TiNbAs2Pd2 (Pnnm) by ML-r²SCAN (remark: probably metallic, and in good metals electrons carry most of the heat) -> κ_min 0.88 W m-1 K-1
Ga7Ba (R-3m) by ML-r²SCAN (remark: probably metallic, and in good metals electrons carry most of the heat) -> κ_min 0.569 W m-1 K-1
Pd5La4Y (P4/mmm) by ML-r²SCAN (remark: probably metallic, and in good metals electrons carry most of the heat) -> κ_min 0.455 W m-1 K-1
ScBi2Co3O9 (P-3m1) by ML-r²SCAN -> κ_min 1.45 W m-1 K-1